Estimates for ideal, clean interfaces

According to estimated r²SCAN+rVV10, Nb$_3$B$_4$(001) [Immm] deposited on Ta$_4$N$_5$(001) [I4/m] has an ideal work of separation of 3.34 J m-2.

At the estimated r²SCAN+rVV10 level, TiRe(111) [Pm$\bar{3}$m] deposited on LiGa(100) [Fd$\bar{3}$m] shows an ideal work of separation of 3.49 J m-2.